Estimates from a network trained on simulations for known or invented materials

crystal	space group	functional	ε2 at 633 nm
Y3Ni2Be3	Cmcm	ML-DFT-r2SCAN	17.0
La3HfPd12	P4/mmm	ML-DFT-r2SCAN	20.6